At the ML-r2SCAN level, the interchange of one Ni atom and one Si atom in B$_2$Ni$_6$Si (Immm) (charge: 0) shows a total energy change on exchanging the positions of two nearby atoms of 1.68 eV.

At the ML-r²SCAN+rVV10 with HSE06 band edges level, the 1L-PdSe$_2$/Ru(0001) interface (remark: this method failed a lab check) shows a φ$_{Bn}$ of 1.07 eV.

At the ML-r2SCAN level, the (11-2) surface of Y6MnSe5 (C2/m) shows a surface energy per unit area of 0.67 J/m^2.

At the ML-r2SCAN level, amorphous Si95Al3La2 oxide (remark: a learned potential made the glass) shows an E$_{form}$ of -2.95 eV/atom.

At the ML-r2SCAN level, Rh$_{12}$SiY$_4$ (Im-3m) shows a ΔH$_f$ of -0.72 eV/atom.

At the ML-r²SCAN+rVV10 level, glassy Hf-Ti-Zr-O (cation ratio Hf:Ti:Zr = 80:12:8) (remark: a learned potential made the glass) shows an E$_{form}$ of -3.68 eV/atom.

According to ML-r2SCAN, CuGaMoSc (R3m) has a ΔH$_f$ of -0.22 eV/atom.

According to ML-r²SCAN+rVV10, the (110) surface plane of Br$_5$CdRb$_3$ (I4/mcm) (from the bulk band edges) has an ionization potential of 6.17 eV.